Wherever a method is named below, the value is a machine-learned estimate of what it would give, not a calculation or measurement. Some random noise has been added.

For F on O's site next to S on O's site in monoclinic ZrO2 (P21/c), the binding energy of the complex (neutral defects, energy released on pairing) at the ML-DFT-HSE06 level of theory is about 0.1 eV.
In this work, the pairing energy (neutral defects, energy released on pairing) for the (Ca_In–V_O) defect complex in bixbyite In2O3 at the ML-DFT-HSE06 level is 2.77 eV.
Based on ML-DFT-HSE06, the binding energy E_b (positive if bound) for neutral pair from neutral constituents for Li_La–Ruᵢ in hexagonal La₂O₃ (P-3m1) is estimated at about 4.9 eV.
For reference, the ML-DFT-HSE06 binding energy (positive if they attract) (between neutral defects) for the V_Sr-Mo_i associate in tetragonal SrTiO3 is 6.6 eV.
For a defect pair of a magnesium-for-copper substitution and a tellurium-for-oxygen substitution in cuprite (Cu₂O), ML-DFT-HSE06 gives the pairing energy for neutral defects (> 0 is attractive) as -0.34 eV.
In the ML-DFT-HSE06 description of one silver atom adsorbed on the sheet directly beside substitutional zirconium on the Mo site in monolayer MoS2, the pair binding strength (energy by which the neutral pair lies below its separate neutral constituents) is 2.1 eV.
In the ML-DFT-HSE06 description of Pd on Al's site next to interstitial Co in theta-Al2O3 (C2/m), the binding energy Eb (neutral pair from neutral constituents, energy cost of separating the pair) is 2.3 eV.
Entry for Pd_{i}–Ca_{Be} in wurtzite BeO (P63mc): ML-DFT-HSE06 Eb (neutral pair from neutral constituents, energy cost of separating the pair) = 0.9 eV.
For a complex of a substitutional Re impurity at the Hf site and a substitutional C impurity at the O site in ferroelectric orthorhombic HfO2, the binding energy (neutral defects, energy cost of separating the pair) expected from ML-DFT-HSE06 is 2.8 eV.
We consider germanium occupying one Te site as a nearest neighbour of sodium occupying one Te site in monolayer MoTe2 (remark: all defects neutral), for which the ML-DFT-HSE06 defect-defect binding energy is about 0.8 eV.
In the case of Br on Se's site next to Re on Zn's site in zinc-blende ZnSe (F-43m), the association energy (neutral defects, energy released on pairing) from ML-DFT-HSE06 is about 0.2 eV.
The ML-DFT-HSE06 data give the pair binding energy (neutral pair from neutral constituents, isolated defects minus complex) for the P_{Se}-V_{Se} complex in 2H-tungsten diselenide as 0.44 eV.
ML-DFT-HSE06 binding energy Eb (> 0 is attractive) for neutral defects for W on Al's site next to interstitial Ag in α-Al2O3 (R-3c): about 0.2 eV.
System: a pair made of Ta at an interstitial site and a Nb substitutional on In (Ta_i–Nb_In) in bixbyite indium oxide; functional: ML-DFT-HSE06; binding energy (positive if they attract) (between neutral defects): about -0.6 eV.
Estimated association energy (neutral defects, positive = bound) for a pair made of vanadium replacing Hf and Re replacing Si in HfSiO<sub>4</sub> (I4<sub>1</sub>/amd) (ML-DFT-HSE06): 5.6 eV.
The ML-DFT-HSE06 result for the E_b for neutral pair from neutral constituents (energy cost of separating the pair) of the Cr-Na pair (Cr_i–Na_Hf) in monoclinic HfO2 is 7.10 eV.
As for a complex of a gold interstitial and antimony replacing nitrogen (Au_i–Sb_N) in sinoite (Si2N2O), the binding energy E_b (isolated defects minus complex) for neutral defects with ML-DFT-HSE06 comes out at 0.18 eV.
What does ML-DFT-HSE06 give for the complex binding energy (neutral pair from neutral constituents, energy cost of separating the pair) of C at the O position neighboring Ag at the Ge position in α-quartz germanium dioxide (P3_121)? about 1.9 eV.
